ML estimates for real and hypothetical materials (not simulated directly).

ML-r2SCAN+rVV10 predicts that bilayer S (group 64) (remark: this method failed a lab check) has a work of separation W_sep of 0.27 J m-2.
ML-r2SCAN+rVV10 with HSE06 band edges gives the TcP3(100) [Pnma]/HfTe2(0001) [P63/mmc] heterointerface a valence band discontinuity ΔE_v (positive if higher in the film) of -0.3 eV.
ML-r²SCAN predicts that a Pd2Ge/diamond(100) Schottky junction has an interfacial energy γ of 4.7 J m-2.
ML-r²SCAN predicts that Rh4Pt9Ni12Zn3La8 (space group P4/nmm) has a G-modulus of 48 GPa.